Machine-learning estimates, not calculations

| Formula | Space group | Case | Functional | Remark | Result |
|---|---|---|---|---|---|
| Si | - | pair made of a substitutional Au dopant and a substitutional Au dopant | ML-DFT-HSE06 | shallow levels aren't counted | transition level above valence band (-1/-2) 0.98 eV |
| alpha-quartz SiO$_{2}$ | P3$_{2}$21 | pair made of substitutional As on the Si site and substitutional B on the Si site | surrogate DFT-HSE06 | - | binding energy (positive if they attract) (As_Si(-1) + B_Si(-1) → As_Si–B_Si(-2)) -0.58 eV |
| CaF2 | Fm-3m | Y on Ca's site next to Zn on Ca's site | ML-predicted DFT-HSE06 | - | binding energy (positive if they attract) (Y_Ca(+1) + Zn_Ca(-2) → Y_Ca–Zn_Ca(-1)) 1.25 eV |
| AlAs | - | pair made of substitutional Ta on the Al site and a Be interstitial defect | estimated DFT-HSE06 | - | binding energy (positive if they attract) (Ta_Al(+1) + Be_i(0) → Ta_Al–Be_i(+1)) 0.55 eV |
| Ge | - | pair made of a substitutional As dopant and a Be interstitial defect | ML-DFT-HSE06 | - | binding energy (positive if they attract) (As_Ge(+1) + Be_i(0) → As_Ge–Be_i(+1)) 0.42 eV |
| 4H-SiC | P63mc | Be on Si's site next to interstitial N | ML-predicted DFT-HSE06 | - | binding energy (positive if they attract) (between neutral defects) 3.46 eV |
| GaN | - | pair made of substitutional B on the Ga site and a vanadium interstitial defect | ML-estimated DFT-HSE06 | - | binding energy (positive if they attract) (Fermi level at the valence band's top) 1.43 eV |
| InP | - | pair made of substitutional Fe on the In site and the In vacancy | ML-predicted DFT-HSE06 | - | binding energy (positive if they attract) (Fe_In(0) + v_In(-2) → Fe_In–v_In(-2)) 0.17 eV |
| theta-Al$_{2}$O$_{3}$ | - | pair made of the O vacancy and a Mn interstitial defect | estimated DFT-HSE06 | - | binding energy (positive if they attract) (v_O(0) + Mn_i(+1) → v_O–Mn_i(+1)) 1.2 eV |
| monoclinic HfO$_{2}$ | - | pair made of a Li interstitial defect and a native O interstitial | ML-predicted DFT-HSE06 | - | binding energy (positive if they attract) (Li_i(+1) + O_i(-2) → Li_i–O_i(-1)) 0.98 eV |
| cubic In$_{2}$O$_{3}$ | - | pair made of substitutional Ca on the In site and substitutional Si on the In site | estimated DFT-HSE06 | - | binding energy (positive if they attract) (between neutral defects) 2.66 eV |
| AlN | - | pair made of substitutional As on the N site and substitutional Sn on the Al site | estimated DFT-HSE06 | - | binding energy (positive if they attract) (As_N(+1) + Sn_Al(+1) → As_N–Sn_Al(+2)) -0.42 eV |
| ordered In$_{0.5}$Ga$_{0.5}$As | P$\bar{4}$m2 | interstitial Pt diffusion, ordered zinc-blende, doubly positive | ML-DFT-r2SCAN | - | migration barrier 0.79 eV |
| MgO | - | pair made of substitutional P on the Mg site and substitutional Y on the Mg site | estimated DFT-HSE06 | shallow levels aren't counted | transition level above valence band (0/-1) 5.89 eV |
| BAs | F$\bar{4}$3m | interstitial Cr diffusion, zinc-blende, triply positive | ML-estimated DFT-r2SCAN | - | migration barrier 2.5 eV |
| A-type La$_{2}$O$_{3}$ | - | pair made of substitutional As on the O site and substitutional B on the La site | ML-predicted DFT-HSE06 | shallow levels aren't counted | transition level above valence band (+7/+5) 0.9 eV |
| tetragonal SrTiO$_{3}$ | - | pair made of substitutional B on the Ti site and a F interstitial defect | surrogate DFT-HSE06 | shallow levels aren't counted | transition level above valence band (0/-2) 1.05 eV |
| Y3Al5O12 | Ia-3d | Te migration by the interstitial mechanism, garnet, charge 0 | ML-DFT-r2SCAN | - | migration barrier 0.6 eV |
| baddeleyite (ZrO$_{2}$) | - | pair made of substitutional Sr on the Zr site and a native O interstitial | ML-estimated DFT-HSE06 | - | binding energy (positive if they attract) (Sr_Zr(-2) + O_i(-2) → Sr_Zr–O_i(-4)) -0.13 eV |
| LaAlO$_{3}$ | R$\bar{3}$c | interstitial N diffusion, rhombohedral, singly negative | ML-predicted DFT-r2SCAN | - | migration barrier 1.39 eV |
| ZnO | - | pair made of substitutional Ag on the Zn site and the Zn vacancy | ML-estimated DFT-HSE06 | shallow levels aren't counted | transition level above valence band (+1/0) 0.39 eV |
| BeO | P6$_{3}$mc | interstitial Ga diffusion, wurtzite, triply positive | surrogate DFT-HSE06 | - | migration barrier 1.48 eV |
| YF$_{3}$ | Pnma | interstitial Te diffusion, orthorhombic, net charge 0 | surrogate DFT-r2SCAN | - | migration barrier 0.73 eV |
| tungstenite (WS$_{2}$) | P6$_{3}$/mmc | pair made of substitutional Ag on the W site and substitutional C on the S site | estimated DFT-HSE06 | shallow levels aren't counted | transition level below conduction band (-2/-3) 0.03 eV |